Task: estimate the ML-HSE06+SOC result for the In₀.₅Ga₀.₅P/Al₀.₈₁₂₅Ga₀.₁₈₇₅As heterojunction, (001) orientation, at the in-plane lattice constant of Al₀.₈₇₅Ga₀.₁₂₅As (remark: this method failed a lab check).
Answer: conduction band discontinuity ΔEc (positive if higher in the second layer) 0.07 eV

Task: estimate the ML-HSE06+SOC result for Al0.5625Ga0.4375As/In0.3125Ga0.6875P on GaAs(001) (remark: this method failed a lab check).
Answer: conduction band discontinuity ΔEc (positive if higher in the second layer) -0.09 eV

Task: estimate the ML-HSE06+SOC result for the Zn₀.₇₅Mg₀.₂₅Te/In₀.₅₆₂₅Ga₀.₄₃₇₅P₀.₅Sb₀.₅ heterojunction, (110) orientation, at the in-plane lattice constant of GaSb (remark: this method failed a lab check).
Answer: conduction band discontinuity ΔEc (positive if higher in the second layer) -1.11 eV

Task: estimate the ML-HSE06+SOC result for the Zn₀.₄₃₇₅Cd₀.₅₆₂₅S/germanium heterojunction, (001) orientation, at the in-plane lattice constant of GaAs (remark: this method failed a lab check).
Answer: conduction band discontinuity ΔEc (positive if higher in the second layer) 0.24 eV

Q: What does ML-HSE06+SOC give for the In₀.₈₁₂₅Ga₀.₁₈₇₅P/gallium phosphide heterojunction, (001) orientation, at the in-plane lattice constant of InP (remark: this method failed a lab check)?
A: The conduction band discontinuity ΔEc (positive if higher in the second layer) is -0.01 eV.

Q: What does ML-HSE06+SOC give for the In₀.₃₇₅Al₀.₁₂₅Ga₀.₅P/In₀.₁₂₅Al₀.₈₇₅As₀.₈₇₅P₀.₁₂₅ heterojunction, (001) orientation, at the in-plane lattice constant of GaAs (remark: this method failed a lab check)?
A: The conduction band discontinuity ΔEc (positive if higher in the second layer) is -0.15 eV.

Task: estimate the ML-HSE06+SOC result for the Ge₀.₉₃₇₅Sn₀.₀₆₂₅/tin heterojunction, (001) orientation, at the in-plane lattice constant of Si (remark: this method failed a lab check).
Answer: conduction band discontinuity ΔEc (positive if higher in the second layer) -0.15 eV

Q: What does ML-HSE06+SOC give for the ZnS₀.₄₃₇₅Te₀.₅₆₂₅/Al₀.₂₅Ga₀.₇₅As₀.₄₃₇₅P₀.₅Sb₀.₀₆₂₅ heterojunction, (110) orientation, at the in-plane lattice constant of Ge (remark: this method failed a lab check)?
A: The conduction band discontinuity ΔEc (positive if higher in the second layer) is -0.08 eV.

Q: What does ML-HSE06+SOC give for the Si₀.₇₅Ge₀.₂₅/Si₀.₅₉₃₇₅Ge₀.₄₀₆₂₅ heterojunction, (001) orientation, at the in-plane lattice constant of Si₀.₂₅Ge₀.₇₅ (remark: this method failed a lab check)?
A: The conduction band discontinuity ΔEc (positive if higher in the second layer) is 0.15 eV.

Q: What does ML-HSE06+SOC give for the In₀.₈₁₂₅Ga₀.₁₈₇₅As/In₀.₇₅Al₀.₂₅As₀.₆₂₅P₀.₃₇₅ heterojunction, (001) orientation, at the in-plane lattice constant of InP (remark: this method failed a lab check)?
A: The conduction band discontinuity ΔEc (positive if higher in the second layer) is 0.48 eV.

Q: What does ML-HSE06+SOC give for the indium arsenide/GaAs₀.₇₅Sb₀.₂₅ heterojunction, (001) orientation, at the in-plane lattice constant of GaAs (remark: this method failed a lab check)?
A: The conduction band discontinuity ΔEc (positive if higher in the second layer) is 0.62 eV.

Q: What does ML-HSE06+SOC give for the Zn₀.₃₇₅Cd₀.₆₂₅S₀.₆₈₇₅Te₀.₃₁₂₅/In₀.₅₆₂₅Al₀.₂₅Ga₀.₁₈₇₅As₀.₈₁₂₅P₀.₁₈₇₅ heterojunction, (001) orientation, at the in-plane lattice constant of GaAs (remark: this method failed a lab check)?
A: The conduction band discontinuity ΔEc (positive if higher in the second layer) is 0.18 eV.

Task: estimate the ML-HSE06+SOC result for the In₀.₅Ga₀.₅As₀.₀₆₂₅Sb₀.₉₃₇₅/In₀.₃₇₅Al₀.₆₂₅As₀.₆₂₅Sb₀.₃₇₅ heterojunction, (001) orientation, at the in-plane lattice constant of In₀.₅₅Ga₀.₄₅As (remark: this method failed a lab check).
Answer: conduction band discontinuity ΔEc (positive if higher in the second layer) 0.22 eV

Q: What does ML-HSE06+SOC give for the Al₀.₂₅Ga₀.₇₅As₀.₈₁₂₅P₀.₁₈₇₅/In₀.₅₆₂₅Al₀.₄₃₇₅As₀.₃₁₂₅P₀.₆₈₇₅ heterojunction, (001) orientation, at the in-plane lattice constant of Al₀.₅Ga₀.₅As (remark: this method failed a lab check)?
A: The conduction band discontinuity ΔEc (positive if higher in the second layer) is -0.01 eV.

Q: What does ML-HSE06+SOC give for the In₀.₃₇₅Al₀.₆₂₅As₀.₇₅P₀.₂₅/Al₀.₆₈₇₅Ga₀.₃₁₂₅As₀.₆₂₅Sb₀.₃₇₅ heterojunction, (001) orientation, at the in-plane lattice constant of GaAs (remark: this method failed a lab check)?
A: The conduction band discontinuity ΔEc (positive if higher in the second layer) is 0.00 eV.

Task: estimate the ML-HSE06+SOC result for the In₀.₂₅Al₀.₁₈₇₅Ga₀.₅₆₂₅N/In₀.₀₆₂₅Al₀.₅Ga₀.₄₃₇₅N heterojunction, (101̄0) orientation, at the in-plane lattice constant of In₀.₂₅Al₀.₇₅N (remark: this method failed a lab check).
Answer: conduction band discontinuity ΔEc (positive if higher in the second layer) 0.73 eV

Task: estimate the ML-HSE06+SOC result for In0.75Al0.25P/In0.4375Al0.4375Ga0.125As on AlP0.5625Sb0.4375(001) (remark: this method failed a lab check).
Answer: conduction band discontinuity ΔEc (positive if higher in the second layer) -0.18 eV

Q: What does ML-HSE06+SOC give for the Al₀.₃₇₅Ga₀.₆₂₅As₀.₈₇₅Sb₀.₁₂₅/aluminum arsenide heterojunction, (001) orientation, at the in-plane lattice constant of GaAs (remark: this method failed a lab check)?
A: The conduction band discontinuity ΔEc (positive if higher in the second layer) is -0.22 eV.

Task: estimate the ML-HSE06+SOC result for the In₀.₂₅Ga₀.₇₅As₀.₁₈₇₅Sb₀.₈₁₂₅/gallium antimonide heterojunction, (001) orientation, at the in-plane lattice constant of AlAs₀.₅Sb₀.₅ (remark: this method failed a lab check).
Answer: conduction band discontinuity ΔEc (positive if higher in the second layer) 0.32 eV

Q: What does ML-HSE06+SOC give for Al0.5625Ga0.4375As0.9375P0.0625/Al0.5Ga0.5As on AlAs0.6875P0.3125(001) (remark: this method failed a lab check)?
A: The conduction band discontinuity ΔEc (positive if higher in the second layer) is 0.06 eV.

Task: estimate the ML-HSE06+SOC result for the GaP₀.₅₆₂₅Sb₀.₄₃₇₅/aluminum arsenide heterojunction, (110) orientation, at the in-plane lattice constant of Ge (remark: this method failed a lab check).
Answer: conduction band discontinuity ΔEc (positive if higher in the second layer) -0.17 eV

Q: What does ML-HSE06+SOC give for the In₀.₅₆₂₅Al₀.₄₃₇₅P/Si₀.₇₅Ge₀.₂₅ heterojunction, (110) orientation, at the in-plane lattice constant of Si₀.₅Ge₀.₅ (remark: this method failed a lab check)?
A: The conduction band discontinuity ΔEc (positive if higher in the second layer) is -0.13 eV.

Q: What does ML-HSE06+SOC give for the GaAs₀.₃₁₂₅Sb₀.₆₈₇₅/indium phosphide heterojunction, (110) orientation, at the in-plane lattice constant of In₀.₁₈₇₅Ga₀.₈₁₂₅As (remark: this method failed a lab check)?
A: The conduction band discontinuity ΔEc (positive if higher in the second layer) is -0.14 eV.

Task: estimate the ML-HSE06+SOC result for the GaAs₀.₃₁₂₅Sb₀.₆₈₇₅/Al₀.₂₅Ga₀.₇₅Sb heterojunction, (001) orientation, at the in-plane lattice constant of In₀.₂₅Ga₀.₇₅As (remark: this method failed a lab check).
Answer: conduction band discontinuity ΔEc (positive if higher in the second layer) 0.06 eV

Q: What does ML-HSE06+SOC give for the AlP₀.₈₁₂₅Sb₀.₁₈₇₅/Zn₀.₅₆₂₅Mg₀.₄₃₇₅S heterojunction, (001) orientation, at the in-plane lattice constant of GaAs (remark: this method failed a lab check)?
A: The conduction band discontinuity ΔEc (positive if higher in the second layer) is 0.33 eV.

Task: estimate the ML-HSE06+SOC result for the In₀.₅Al₀.₅P/GaAs₀.₅P₀.₅ heterojunction, (001) orientation, at the in-plane lattice constant of In₀.₂₅Ga₀.₇₅As (remark: this method failed a lab check).
Answer: conduction band discontinuity ΔEc (positive if higher in the second layer) 0.00 eV

Q: What does ML-HSE06+SOC give for the In₀.₆₈₇₅Ga₀.₃₁₂₅As/In₀.₈₇₅Al₀.₁₂₅As heterojunction, (001) orientation, at the in-plane lattice constant of In₀.₇₅Al₀.₂₅Sb (remark: this method failed a lab check)?
A: The conduction band discontinuity ΔEc (positive if higher in the second layer) is 0.20 eV.

Task: estimate the ML-HSE06+SOC result for the In₀.₁₈₇₅Ga₀.₈₁₂₅As₀.₂₅Sb₀.₇₅/Al₀.₅Ga₀.₅As₀.₂₅Sb₀.₇₅ heterojunction, (001) orientation, at the in-plane lattice constant of GaSb (remark: this method failed a lab check).
Answer: conduction band discontinuity ΔEc (positive if higher in the second layer) 0.56 eV

Task: estimate the ML-HSE06+SOC result for the Si₀.₅₉₃₇₅Ge₀.₄₀₆₂₅/Al₀.₈₁₂₅Ga₀.₁₈₇₅As heterojunction, (001) orientation, at the in-plane lattice constant of Ge (remark: this method failed a lab check).
Answer: conduction band discontinuity ΔEc (positive if higher in the second layer) 0.44 eV

Q: What does ML-HSE06+SOC give for the indium arsenide/Al₀.₁₈₇₅Ga₀.₈₁₂₅Sb heterojunction, (001) orientation, at the in-plane lattice constant of InP (remark: this method failed a lab check)?
A: The conduction band discontinuity ΔEc (positive if higher in the second layer) is 1.08 eV.

Task: estimate the ML-HSE06+SOC result for Si/Si0.71875Ge0.28125 on Si0.875Ge0.125(001) (remark: this method failed a lab check).
Answer: conduction band discontinuity ΔEc (positive if higher in the second layer) 0.17 eV

Task: estimate the ML-HSE06+SOC result for In0.375Al0.625P0.9375Sb0.0625/AlAs on AlP0.6875Sb0.3125(001) (remark: this method failed a lab check).
Answer: conduction band discontinuity ΔEc (positive if higher in the second layer) 0.05 eV